Surrogate-model predictions

- Fe3Al (110) [Fm-3m]/Zr3Te (101) [I-4]: ML-estimated r2SCAN+rVV10 work of separation 2.5 J/m²
- TaNi2 (001) [I4/mmm]/CuScS2 (11-20) [P3m1]: ML-estimated r2SCAN+rVV10 (remark: this method failed a lab check: work of separation) work of separation 2.18 J/m²
- F-43m CuI(111)A on P-3m1 CaCd2P2(0001): ML-estimated r2SCAN+rVV10 work of separation 0.74 J/m²
- Pmmn TaNi3(100) on Fm-3m LaH2(110): ML-estimated r2SCAN+rVV10 work of separation 1.89 J/m²
- ScAs (100) [Fm-3m]/Ni3Sn4 (001) [C2/m]: ML-estimated r2SCAN+rVV10 work of separation 1.34 J/m²
- Ac (111) [Fm-3m]/LiF (100) [Fm-3m]: ML-estimated r2SCAN+rVV10 (remark: this method failed a lab check: work of separation) work of separation 0.34 J/m²
- NbSb2 (10-1) [C2/m]/Hf3Te2 (001) [I4/mmm]: ML-estimated r2SCAN+rVV10 work of separation 0.4 J/m²
- C (0001) [P63/mmc]/SrMg2Sb2 (10-11) [P-3m1]: ML-estimated r2SCAN+rVV10 (remark: this method failed a lab check: work of separation) work of separation 0.25 J/m²